Neural-network predictions for real and hypothetical materials (not first-principles results):

[ML-r2SCAN with hybrid band edges] single-layer tungsten disulfide with a Ti₀.₉Nb₀.₁O₂.₀₅ overlayer (remark: a learned potential made the glass; this method failed a lab check): ΔEc (barrier for electrons) = -0.02 eV